Machine-learning estimates, not calculations

Compound	Space group	System	Functional	Result
zinc-blende ZnSe	F-43m	nearest-neighbor pair of a tin atom occupying a zinc site and aluminum replacing a zinc atom	ML-HSE06	binding energy (positive if they attract) (Al_Zn(+1) + Sn_Zn(+2) → Al_Zn–Sn_Zn(+3)) -0.58 eV
m-ZrO2	-	Sr substituting for Zr as a nearest neighbour of substitutional As on the O site	ML-predicted HSE06	binding energy (positive if they attract) (between neutral defects) 3.63 eV